Estimates, from a fitted model

compound | ML-estimated static dielectric constant
PtAuBr5 6.9
Lu2W5O13 17.1
MnCoW3O8 14.3
La4Be2CuPdO11 19.0
P4/mbm Pb2SeI2O3 21.7
Ca2YCoO5 13.4
NiHg2I4 10.9
Ta2Al3Ag3Ge4O18 12.9